compound, space group, functional, "linear absorption coefficient (direct transitions, 589 nm) [per μm]"
LaSI, Pmmn, ML-r2SCAN+rVV10 shifted to the HSE06 gap, 0.0